These calculated values have been blurred a little, so none is exact.

Density functional theory with approximate DFT-HSE06 puts the migration barrier in the (0 0 1) plane for Au migration by the interstitial mechanism in SiC (P63mc, 4H, charge -1) at about 1.95 eV.
Based on approximate DFT-HSE06, the interfacial segregation energy relative to bulk In0.25Ga0.75As for substitutional Bi on the As site at the In0.25Ga0.75As/GaAs(001) interface (1.56 × 10¹⁴ atoms per square centimeter) is estimated at about 0.0 eV.
For a system consisting of a Sn(In)-Sn(Ga) pair in InGaZnO4 (P2/m, monoclinic, ordered alloy), the approximate DFT-HSE06 complex binding energy for neutral pair from neutral constituents (isolated defects minus complex) is -0.03 eV.
Estimated metastable E_CBM - E(4+/3+) for Cd on Ga's site next to P on N's site in wurtzite GaN (P63mc) (remark: Cd_Ga–P_N(+4) can rearrange into a lower defect; Cd_Ga–P_N(+4) may not be converged; Cd_Ga–P_N can rearrange into a lower defect) (approximate DFT-HSE06): about 2.30 eV.
Q: What is the approximate r2SCAN (VASP, unrelaxed) electron injection barrier shift for As for Si in plane 5 (site 1, with 4 Si as neighbours) at a contact of amorphous Ti0.50Si0.50 on Si, wide sample 1? A: about -0.46 eV.
Q: What is the approximate r2SCAN (VASP, relaxed) segregation energy relative to the bulk for the gallium interstitial at site 2 (1 Ti and 5 Si neighbours) in an amorphous Ti0.50Si0.50 contact layer on silicon (sample 4)? A: 0.0 eV.
System: F as an interstitial at the interface of AlAs on GaAs(001) (0.78×10¹⁴ per cm²); functional: approximate DFT-r2SCAN; interfacial segregation energy relative to bulk GaAs: about -0.83 eV.
System: substitutional Te on the As site at the In0.25Ga0.75As/GaAs(001) interface (0.78 × 10¹⁴ atoms per square centimeter); functional: approximate DFT-r2SCAN; interfacial segregation energy relative to bulk GaAs: -0.15 eV.
